Surrogate-model predictions:

ML-HSE predicts that a Ba10(PO4)6Se(0001) slab (P-3, no. 147) (from the bulk band edges) has a valence band maximum below the vacuum level of 4.3 eV.
ML-r²SCAN predicts that a Ba4Mo2ReO12(01-18) slab (R-3m, no. 166) (from the bulk band edges) has a valence band maximum below the vacuum level of 4.0 eV.
ML-r²SCAN+rVV10 gives the (100) surface of Cs2TiSe4 (C2/m) (from the bulk band edges) a valence band maximum below the vacuum level of 4.3 eV.
ML-r²SCAN+U predicts that a BaBi2O4(100) slab (C2/c, no. 15) (from the bulk band edges) has a valence band maximum below the vacuum level of 4.8 eV.
ML-HSE gives the (021) surface of RbWF6 (P-1) (from the bulk band edges) a valence band maximum below the vacuum level of 6.4 eV.
ML-HSE gives a CeB2O4Br(010) slab (P-1, no. 2) (from the bulk band edges) a valence band maximum below the vacuum level of 7.2 eV.
ML-r²SCAN+rVV10 predicts that a ZnCl·2H2O(010) slab (P21/c, no. 14) (from the bulk band edges) has a valence band maximum below the vacuum level of 7.3 eV.
ML-r²SCAN+rVV10 gives a (102) slab of calcium trisulfide (CaS3) (P21/m, no. 11) (from the bulk band edges) a valence band maximum below the vacuum level of 5.0 eV.
ML-r²SCAN gives a Na2NiF4(11-1) slab (P21/c, no. 14) (from the bulk band edges) a valence band maximum below the vacuum level of 6.3 eV.
ML-r²SCAN+rVV10 predicts that a Be2AlSbTe2(110) slab (Cmc21, no. 36) (from the bulk band edges) has a valence band maximum below the vacuum level of 5.1 eV.
ML-r²SCAN predicts that a La3AlO6(110) slab (Cmc21, no. 36) (from the bulk band edges) has a valence band maximum below the vacuum level of 4.9 eV.
ML-HSE gives a Ba6Al2As2O9(101) slab (I4mm, no. 107) (from the bulk band edges) a valence band maximum below the vacuum level of 3.1 eV.
ML-r²SCAN gives a (13-2) slab of yttrium cyanamide (Y2(CN2)3) (C2/m, no. 12) (from the bulk band edges) a valence band maximum below the vacuum level of 5.8 eV.
ML-HSE predicts that a (100) slab of malayaite (CaSnSiO5) (from the bulk band edges) has a valence band maximum below the vacuum level of 8.0 eV.
ML-r²SCAN+U gives a Sr3CdV12O32(021) slab (C2/m, no. 12) (from the bulk band edges) a valence band maximum below the vacuum level of 6.4 eV.
ML-HSE gives the (001) surface of CaMgMnO4F (C2/c) (from the bulk band edges) a valence band maximum below the vacuum level of 7.3 eV.